Learned estimates of DFT results

With ML-HSE06, we obtain for a Ti_Fe center in Fe2CuCsSe4 (Ccc2) (remark: further charges may be stable) an ε(0/-1) − E_v of 1.56 eV.
Calculations on a C_O center in silver aluminum oxide (P63/mmc) with ML-HSE06 (remark: further charges may be stable) yield an ε(0/-1) − E_v of 2.24 eV.